Surrogate-model predictions

| crystal | space group | system | method | remark | result |
|---|---|---|---|---|---|
| rhombohedral AlLaO₃ | - | Ni diffusing interstitially, q=0 | ML-predicted r²SCAN | - | migration barrier 1.14 eV |
| monoclinic HfO2 | P21/c | N on O's site next to interstitial Co | ML-predicted HSE06 | - | pair binding energy for (N_O-Coᵢ)⁺² formed from N_O⁰ + Coᵢ⁺² (energy cost of separating the pair) 1.37 eV |
| corundum Al₂O₃ | - | Al-vacancy-assisted migration of Al-site Ba, q=-4 | ML-estimated r²SCAN | - | migration barrier 2.75 eV |
| wurtzite AlN | P63mc | Mn on Al's site next to Si on Al's site | estimated HSE06 | - | pair binding energy for (Mn_Al-Si_Al)⁺² formed from Mn_Al⁺¹ + Si_Al⁺¹ (energy cost of separating the pair) -0.41 eV |
| tetragonal rutile SnO₂ | - | defect pair of a N interstitial defect and a vanadium interstitial defect | ML-predicted HSE06 | - | pair binding energy for neutral defects (energy cost of separating the pair) 2.16 eV |
| 3C-SiC | - | C-vacancy-assisted migration of C-site Ni, q=0 | ML-predicted r²SCAN | - | migration barrier 4.36 eV |
| CdTe (cadmium telluride) | - | Ga–N complex (Ga_Cd–Nᵢ) | ML-estimated HSE06 | - | pair binding energy for (Ga_Cd-Nᵢ)⁺¹ formed from Ga_Cd⁺¹ + Nᵢ⁰ (energy cost of separating the pair) 0.31 eV |
| ZnO (zinc oxide) | - | Ge–Re complex (Ge_Zn–Re_Zn) | estimated HSE06 | - | pair binding energy for neutral defects (energy cost of separating the pair) 0.29 eV |
| monoclinic ZrO₂ | P2₁/c, no. 14 | C–Li complex (C_O–Liᵢ) | ML-estimated HSE06 | shallow levels aren't counted | transition level ε(+1/+5) measured from the VBM 2.72 eV |
| GaN (gallium nitride) | - | Cl–F complex (Cl_N–Fᵢ) | ML-HSE06 | - | pair binding energy for (Cl_N-Fᵢ)⁺¹ formed from Cl_N⁺² + Fᵢ⁻¹ (energy cost of separating the pair) 1.39 eV |
| zinc-blende SiGe | F-43m | Pd on Ge's site next to interstitial Ni, an ordered alloy | estimated HSE06 | shallow levels aren't counted | acceptor ionization energy (−1/0) 0.56 eV |
| Si | - | Si–Si complex (Siᵢ–Siᵢ) | ML-predicted HSE06 | shallow levels aren't counted | donor ionization energy (0/+1) 0.77 eV |
| InGaZnO4 | P2/m | Be on In's site next to interstitial H, an ordered alloy | surrogate HSE06 | - | pair binding energy for neutral defects (energy cost of separating the pair) 3.31 eV |
| α-quartz GeO2 | P3121 | S on O's site next to Y on Ge's site | ML-predicted HSE06 | shallow levels aren't counted | transition level ε(0/+1) measured from the VBM 2.47 eV |
| β-Ga₂O₃ | - | O-vacancy-assisted migration of O-site Se, q=0 | surrogate HSE06 | - | migration barrier 3.81 eV |
| AlAs (aluminum arsenide) | - | As-vacancy-assisted migration of As-site C, q=-2 | estimated r²SCAN | - | migration barrier 2.56 eV |
| GaP (gallium phosphide) | - | Br–Ni complex (Br_P–Niᵢ) | ML-HSE06 | shallow levels aren't counted | donor ionization energy (0/+1) 0.69 eV |
| C-type Y₂O₃ | - | Ca–Cl complex (Ca_Y–Cl_O) | surrogate HSE06 | - | pair binding energy for Fermi energy at the conduction band edge (energy cost of separating the pair) 0.11 eV |
| cubic Sc2O3 | Ia-3 | F on O's site next to interstitial Li | estimated HSE06 | shallow levels aren't counted | transition level ε(−2/0) measured from the VBM 5.66 eV |
| c-In₂O₃ | - | Mg–Sc complex (Mg_In–Sc_In) | ML-predicted HSE06 | - | pair binding energy for neutral defects (energy cost of separating the pair) 0.18 eV |
| GaAs (gallium arsenide) | - | Mo–Zn complex (Mo_Ga–Zn_Ga) | ML-estimated HSE06 | shallow levels aren't counted | transition level ε(0/+1) measured from the VBM 0.48 eV |
| BN | F-43m | Ge on B's site next to Sr on B's site | ML-estimated HSE06 | shallow levels aren't counted | transition level ε(−2/0) measured down from the CBM 0.07 eV |
| molybdenite (MoS₂) | P6₃/mmc, no. 194 | Be–Re complex (Be_Mo–Re_Mo) | surrogate HSE06 | - | pair binding energy for Fermi energy at mid-gap (energy cost of separating the pair) 0.88 eV |
| wurtzite BeO | P63mc | Nb on Be's site next to a vacancy of O | ML-estimated HSE06 | - | pair binding energy for (Nb_Be-V_O)⁺² formed from Nb_Be⁺¹ + V_O⁺¹ (energy cost of separating the pair) 1.91 eV |
| bulk 2H-WS₂ | - | Ge diffusing interstitially, q=+4 | ML-estimated r²SCAN | - | migration barrier 1.65 eV |
| A-type La₂O₃ | - | Sn–Cr complex (Sn_La–Crᵢ) | ML-HSE06 | shallow levels aren't counted | transition level ε(0/+1) measured from the VBM 3.37 eV |
| fluorite CeO₂ | - | Cl–Ga complex (Cl_O–Ga_Ce) | estimated HSE06 | - | pair binding energy for (Cl_O-Ga_Ce)⁺⁴ formed from Cl_O⁺³ + Ga_Ce⁺¹ (energy cost of separating the pair) 1.4 eV |
| Cu₂O (copper oxide) | Pn3̄m, no. 224 | Cl–Cl complex (Cl_O–Cl_O) | ML-estimated HSE06 | - | pair binding energy for (Cl_O-Cl_O)⁰ formed from Cl_O⁻¹ + Cl_O⁺¹ (energy cost of separating the pair) 0.42 eV |
| GaSb (gallium antimonide) | - | Ga-vacancy-assisted migration of Ga-site Sr, q=-4 | estimated r²SCAN | - | migration barrier 2.25 eV |
| ordered zinc-blende In₀.₅Ga₀.₅As | - | Si diffusing interstitially, q=0 | ML-predicted HSE06 | - | migration barrier 0.59 eV |
| cubic diamond (C) | - | Cl–H complex (Cl_C–Hᵢ) | surrogate HSE06 | - | pair binding energy for neutral defects (energy cost of separating the pair) 3.66 eV |
| ordered Hf₀.₅Zr₀.₅O₂ | Pc, no. 7 | Br–O complex (Br_O–Oᵢ), ordered mixed crystal | ML-estimated HSE06 | shallow levels aren't counted | transition level ε(−1/+1) measured from the VBM 2.06 eV |